Neural-network predictions for possibly hypothetical materials (not calculations):

[ML-r2SCAN] Ga4RuTi3 (Pmmm): largest principal value of ω_p = 4.03 eV
[ML-r2SCAN+rVV10] Y4SnAs2 (Amm2): largest principal value of ω_p = 2.46 eV
[ML-r2SCAN] Au4GaIn3La2 (P-4m2): largest principal value of ω_p = 5.13 eV
[ML-r2SCAN] SrV6Fe8Pd3C3O (P-1): largest principal value of ω_p = 1.97 eV